Estimated by a model fitted to DFT

When BaPd(010) (Cmcm) grown on LuPd(110) (Pm-3m) is calculated with estimated r2SCAN+rVV10, the W_sep is 1.48 J/m2.
When V3S(110) (I-42m) grown on AlP(110) (F-43m) is calculated with estimated r2SCAN+rVV10 (remark: this method failed a lab check: work of separation), the W_sep is 1.7 J/m2.
We ran estimated r2SCAN+rVV10 on La(111) in contact with Ta2O5(111) (B-type pentoxide structure) (remark: this method failed a lab check: a work of adhesion's change between two substrates) and found that its W_sep is 2.04 J/m2.
We ran estimated r2SCAN+rVV10 on Cmc21 Ag2GeS3(100) on P-3m1 BaMg2Bi2(10-11) and found that its W_sep is 0.65 J/m2.
When Cr(110) in contact with CoSi(001) (FeSi structure) is calculated with estimated r2SCAN+rVV10 (remark: this method has passed no lab check, and failed one on pairs that react), the W_sep is 4.09 J/m2.
We ran estimated r2SCAN+rVV10 on P-3m1 Hf2N2S(01-11) on P-3m1 Ge2As2Te5(0001) and found that its W_sep is 0.33 J/m2.
When Pnma Cr3C(010) on Fd-3m YIr2(110) is calculated with estimated r2SCAN+rVV10, the W_sep is 5.35 J/m2.
We ran estimated r2SCAN+rVV10 on I4/mmm NbGa3(112) on I41/a CaZnF4(001) (remark: this method failed a lab check: work of separation) and found that its W_sep is 0.85 J/m2.
We ran estimated r2SCAN+rVV10 on CdF2(111) (Fm-3m) grown on NaTmS2(0001) (R-3m) and found that its W_sep is 0.76 J/m2.
When Immm Na2PtO2(001) on Fm-3m KCl(110) is calculated with estimated r2SCAN+rVV10, the W_sep is 0.48 J/m2.
We ran estimated r2SCAN+rVV10 on Im-3m Cs(100) on Pm-3m TbZn(100) and found that its W_sep is 0.7 J/m2.
When YZn(100) (Pm-3m) grown on Re(0001) (P63/mmc) is calculated with estimated r2SCAN+rVV10, the W_sep is 3.55 J/m2.